These calculated values have been blurred a little, so none is exact

Within approximate HSE06, one Sc atom in place of a host Hf atom immediately neighbouring In substituting for Hf in monoclinic HfO2 is found to have an energy lowering upon pairing, In_Hf(0) + Sc_Hf(-1) → In_Hf–Sc_Hf(-1) of -0.15 eV.
Within approximate HSE06, the Al_Si-B_C pair in zinc-blende SiC is found to have a location of ε(0/-1) above the valence band edge of 0.85 eV.
Within approximate HSE06, one C atom in place of a host Al atom as a nearest neighbour of substitutional Ti on the Al site in corundum (Al2O3) (remark: C_Al–Ti_Al(-4) has rearranged away from the named sites; the host may rearrange around C_Al–Ti_Al(-4); the host may rearrange around C_Al(-3)) is found to have a binding energy associated with C_Al(-3) + Ti_Al(-1) → C_Al–Ti_Al(-4) of 1.24 eV.